Q: What does ML-r2SCAN+rVV10 give for the (001) surface of MgSnP2 (space group P-4m2)?
A: The ionisation energy is 5.25 eV.

Task: estimate the ML-r2SCAN meta-GGA result for SrTh2NiAs3Te (space group C2).
Answer: G-modulus 36.1 GPa